Machine-learning estimates, not calculations

| compound | symmetry | case | method | remark | transition level ε(-/2-) measured from the VBM [eV] |
|---|---|---|---|---|---|
| monoclinic HfO2 | P21/c | N on O's site next to interstitial vanadium (V, which isn't a vacancy) | surrogate HSE06 | shallow levels aren't counted | 5.15 |